crystal  symmetry  case  theory  remark  result
AlHgS2  R3m  Hg and Al on each other's sites, charge: 0  ML-r2SCAN meta-GGA  -  energy to exchange two nearby atoms 1.03 eV
SnMoO4  Pna2_1, no. 33  -  ML-r2SCAN+U  -  energy of formation -1.86 eV per atom
Lu3In electrode on a-HfSiO4  -  -  ML-r2SCAN meta-GGA  a learned potential made the glass; this method failed a lab check  effective work function 3.70 eV
Pt4TiZr2Hf  Pm, no. 6  Va_Hf^{0} defect, Hf-rich limit  ML-r2SCAN meta-GGA  -  defect formation energy 3.64 eV
Cd2SnSiP4  I-4  -  ML-r2SCAN+rVV10, quasi-harmonic to first order  -  mean linear thermal expansion at 300 K by r2SCAN 5.1 10⁻⁶/K
amorphous Si79Al11B10 oxynitride with 78% N  -  -  ML-r2SCAN with HSE06's shift  a learned potential made the glass; this method failed a lab check  estimated Tauc gap 4.68 eV
Sn6H10N4O8S2Zn  P-1, no. 2  -  ML-HSE06 hybrid DFT  -  estimated band gap 2.99 eV
Mo8In3AlNb4  Cmmm, no. 65  Va_Mo^{0} defect, Mo-rich limit  ML-r2SCAN meta-GGA  -  defect formation energy 1.88 eV
interface between Os (0001) and Ti2N (111)  -  -  ML-r2SCAN+rVV10  this method failed a lab check  work of separation 4.27 J/m²
Sb(0001) on SrO-ended SrTiO3(001) (cubic perovskite structure)  -  -  ML-r2SCAN+rVV10 with HSE06 band edges  -  electron barrier 2.34 eV
La2PbO4  R-3m, no. 166  Zr_La defect  ML-DD-RSH-CAM  further charges may be stable  transition level above valence band (+1/0) 3.63 eV
amorphous 47In2O3-29Ta2O5-24Al2O3 (mol%)  -  -  ML-r2SCAN+rVV10  a learned potential made the glass  Young's modulus 111 GPa